Properties predicted by machine learning for real and hypothetical materials

Within ML-r2SCAN+rVV10, La$_{4}$NiSb$_{5}$ (space group P6$_{3}$/mmc) is found to have a formation energy from the elements of -1.2 eV per atom.
BaSrAl$_{2}$Ge$_{2}$ (space group P$\bar{3}$m1) was studied in ML-r2SCAN meta-GGA, where its formation energy from the elements equals -0.6 eV per atom.
YMg$_{4}$Cu$_{2}$ (space group P4$_{2}$/mnm) was studied in ML-r2SCAN meta-GGA, where its formation energy from the elements equals -0.1 eV per atom.
Within ML-r2SCAN meta-GGA, AlZr$_{2}$NbO (space group P4/mmm) is found to have a formation energy from the elements of -1.2 eV per atom.
Pt$_{2}$ZnAl$_{2}$ (space group P$\bar{3}$m1) was studied in ML-r2SCAN meta-GGA, where its formation energy from the elements equals -0.9 eV per atom.
Within ML-r2SCAN+rVV10, H18C13O5 (space group Imma) is found to have a formation energy from the elements of -0.3 eV per atom.
LaNiCuSi$_{2}$ (space group I$\bar{4}$m2) was studied in ML-r2SCAN meta-GGA, where its formation energy from the elements equals -0.7 eV per atom.
RbMnCl3 (space group P63/mmc) was studied in ML-r2SCAN+U+rVV10, where its formation energy from the elements equals -1.9 eV per atom.